Mg2S3Y (No. 164) was studied in ML-DFT-r2SCAN, where its colour CIELAB (L*) equals 38.4.
CrSi6V4 (No. 65) was studied in ML-DFT-r2SCAN, where its resistivity times mean free path along best axis equals 19.9 ×10⁻¹⁶ Ω m².